Surrogate-model predictions

{"compound": "P4/mbm Mo3B2(110) on Fm-3m PbSe(110)", "method": "estimated r2SCAN+rVV10", "remark": "this method failed a lab check: work of separation", "separation work [J/m²]": 2.2}
{"compound": "B1 MgO(100) deposited on cubic PbF₂(111)", "method": "estimated r2SCAN+rVV10", "separation work [J/m²]": 0.6}
{"compound": "TiSi₂(010) [Cmcm] deposited on scheelite HfGeO₄(001)", "method": "estimated r2SCAN+rVV10", "remark": "this method failed a lab check: work of separation", "separation work [J/m²]": 2.3}
{"compound": "TaSi₂(0001) (C40 type) with an Al(111) overlayer", "method": "estimated r2SCAN+rVV10", "remark": "this method has passed no lab check, and failed one on pairs that react", "ideal work of separation (W_sep) [J/m²]": 2.9}
{"compound": "tetragonal Zr₃Ge(100) deposited on AlB2-type ThNi₂(101̄0)", "method": "estimated r2SCAN+rVV10", "separation work [J/m²]": 4.6}
{"compound": "InTaO₄(1̄11) (wolframite type) with a Re(0001) overlayer", "method": "estimated r2SCAN+rVV10", "remark": "this method failed a lab check: a work of adhesion's change between two substrates", "ideal work of separation (W_sep) [J/m²]": 1.5}
{"compound": "tetragonal Zr₃Te(100) deposited on orthorhombic ZnSb(100)", "method": "estimated r2SCAN+rVV10", "remark": "this method failed a lab check: work of separation", "separation work [J/m²]": 2.1}
{"compound": "Pbcn AlTaO4(010) on F-43m AlSb(110)", "method": "estimated r2SCAN+rVV10", "separation work [J/m²]": 0.5}
{"compound": "Pm-3m KZnF3(100) on P4/nmm PrOI(001)", "method": "estimated r2SCAN+rVV10", "separation work [J/m²]": 0.4}
{"compound": "tetragonal K₂HgO₂(001) deposited on rhombohedral NaInS₂(101̄4)", "method": "estimated r2SCAN+rVV10", "separation work [J/m²]": 0.5}
{"compound": "B1 NdTe(100) deposited on t-ZrO₂(001)", "method": "estimated r2SCAN+rVV10", "remark": "this method failed a lab check: work of separation", "separation work [J/m²]": 0.9}
{"compound": "Fm-3m Au(111) on Pnma ScAlO3(001)", "method": "estimated r2SCAN+rVV10", "remark": "this method failed a lab check: work of separation", "separation work [J/m²]": 0.9}
{"compound": "cubic C(110) deposited on rhombohedral B(112̄0)", "method": "estimated r2SCAN+rVV10", "separation work [J/m²]": 3.9}
{"compound": "face-centered cubic Pt(111) deposited on hexagonal MoP(0001)", "method": "estimated r2SCAN+rVV10", "separation work [J/m²]": 5.4}
{"compound": "I-43d Y2C3(110) on Fm-3m YN(100)", "method": "estimated r2SCAN+rVV10", "remark": "this method failed a lab check: work of separation", "separation work [J/m²]": 1.7}
{"compound": "hexagonal Sm(0001) deposited on hexagonal Ru(0001)", "method": "estimated r2SCAN+rVV10", "separation work [J/m²]": 3.9}
{"compound": "B35 CoSn(101̄0) deposited on orthorhombic SrSn(111)", "method": "estimated r2SCAN+rVV10", "separation work [J/m²]": 1.6}
{"compound": "orthorhombic PdSi(101) deposited on tetragonal TiAl(101)", "method": "estimated r2SCAN+rVV10", "separation work [J/m²]": 3}
{"compound": "tetragonal Sm₂O₂Te(102) deposited on cubic Si(100)", "method": "estimated r2SCAN+rVV10", "separation work [J/m²]": 1.4}
{"compound": "I4/mcm Nb5Ge3(110) on R-3c Ni3C(01-12)", "method": "estimated r2SCAN+rVV10", "separation work [J/m²]": 4.5}
{"compound": "orthorhombic YGe₃(010) deposited on orthorhombic Y₃Ge₅(011)", "method": "estimated r2SCAN+rVV10", "separation work [J/m²]": 2.1}
{"compound": "cubic ZrN(100) deposited on cubic Ar(100)", "method": "estimated r2SCAN+rVV10", "remark": "this method failed a lab check: work of separation", "separation work [J/m²]": 0.2}
{"compound": "cubic ZrN(100) deposited on cubic TiIr₃(110)", "method": "estimated r2SCAN+rVV10", "separation work [J/m²]": 3.4}
{"compound": "Cmcm Zr3AlN(001) on Fm-3m Pt(111)", "method": "estimated r2SCAN+rVV10", "separation work [J/m²]": 5.1}